Estimates, from a fitted model

Columns: ML-estimated thermal conductivity k [W/(m K)]; ML-estimated highest optical phonon frequency [cm^-1]; ML-estimated formation enthalpy [eV/atom]; ML-estimated shear modulus [gigapascals]
O0.56Fe0.44CoSn: 4.90, 424, -0.54, 55
Mg2C (magnesium carbide): 20.3, 405, -0.06, 88
MgSnPAs: 4.65, 351, -0.40, 25.6
BaLu6Ge6I2O27: 1.86, 885, -2.6, 46.3
As2O9Se2: 4.21, 936, -1.2, 31.3
Zr1.12Ir0.196C0.784Sb0.9: 7.8, 690, -0.74, 53
Li3Eu3BiSbTe9: 0.65, 240, -1.1, 16.0
CsYCdTe3 (cesium yttrium cadmium telluride): 0.71, 179, -1.2, 11.8
LiAgS (lithium silver sulfide): 1.16, 307, -0.78, 22.4
P21/c Na2NiTe0.2S1.8O12H8: 1.30, 3124, -1.4, 19.2
BeAl1.99Cr0.01O4 (beryllium aluminum chromium oxide): 31.2, 894, -3.4, 162
Ca0.96Mg0.04CS3: 1.61, 1123, -1.0, 15.8
Ni0.9Co0.1ZnSb (nickel cobalt zinc antimonide): 36.0, 226, -0.27, 42.4
Cu6Ag2Ge3Bi2Te13: 0.86, 217, -0.15, 16.5
BaGa2Se6Si: 0.65, 447, -1.1, 20.0
Sn2H6S: 3.33, 2493, 0.04, 6.2